Estimated by a model fitted to DFT

With ML-predicted HSE06, we obtain for vacancy-mediated Be_Hf (V_Hf partner) with charge -6 in HfO2 (Pca21) (polar orthorhombic) a migration barrier of 2.06 eV.
Calculations on an I atom occupying an O site next to a V_Hf vacancy in HfSiO4 (I41/amd) with surrogate HSE06 yield a complex binding energy for total charge +1 of 5.25 eV.
With surrogate HSE06, we obtain for an extra, interstitial C atom beside a Ti atom occupying a Zr site in monoclinic ZrO2 (remark: shallow levels aren't counted) a ε(+4/+2) measured down from the conduction band edge of 2.43 eV.
With ML-estimated r2SCAN, we obtain for zirconium hopping via vacancies in SiC (F-43m) (3C, on C's site, paired with a vacancy of C, charge -1) a rate-limiting migration barrier of 5.15 eV.
With surrogate HSE06, we obtain for a complex of Y occupying one Si site and the Be interstitial at nearest-neighbour separation in α-quartz SiO2 an equilibrium binding energy at mid-gap of 3.27 eV.
With ML-HSE06, we obtain for O on As's site next to interstitial Mn in zinc-blende GaAs (F-43m) an energy released by the reaction O_As(0) + Mn_i(0) → O_As–Mn_i(0) of 1.22 eV.
With ML-HSE06, we obtain for the 1NN complex of the Ba-on-Ga substitution with a single H interstitial in wurtzite GaN (P63mc) (remark: shallow levels aren't counted) a transition level above valence band (+1/0) of 0.54 eV.
With surrogate HSE06, we obtain for Sb on the Al sublattice next to Lu at a site normally held by Al in wurtzite AlN a binding energy (positive if they attract) (Lu_Al(0) + Sb_Al(+2) → Lu_Al–Sb_Al(+2)) of 0.03 eV.
With ML-HSE06, we obtain for B on Ga's site next to F on O's site in beta-Ga2O3 a binding energy, neutral complex from neutral partners of 0.49 eV.
Calculations on the -1 state of Re_Si + V_Si complex in Si (diamond-cubic) with ML-estimated HSE06 yield a kinetic barrier to long-range diffusion of 2.09 eV.
With estimated HSE06, we obtain for a complex of a Sn atom occupying an Al site and Y on the Al site in α-Al2O3 a complex binding energy for total charge +1 of 0.12 eV.
Calculations on a complex of Ge replacing a C atom and I at a C site in diamond with ML-estimated HSE06 (remark: shallow levels aren't counted) yield a +1/0 charge-state transition energy above the VBM of 3.56 eV.
With ML-estimated HSE06, we obtain for selenium incorporated on the oxygen sublattice paired with interstitial vanadium in InGaZnO4 (IGZO) (P2/m, no. 10) (chemically ordered alloy) a binding energy (positive if they attract) (Se_O(0) + vanadium_i(+3) → Se_O–vanadium_i(+3)) of 0.23 eV.
Calculations on the Sc_Si-O_i pair in β-Si3N4 with ML-predicted HSE06 yield a pair binding energy at total charge 0 of 1.13 eV.
With surrogate HSE06, we obtain for interstitial H next to an extra, interstitial Li atom in bixbyite Y2O3 a E_B (neutral) of 4.02 eV.
Calculations on a complex of carbon replacing an oxygen atom and zirconium at a tin site in romarchite (SnO) with ML-estimated HSE06 (remark: shallow levels aren't counted) yield a transition level above valence band (+4/0) of 0.24 eV.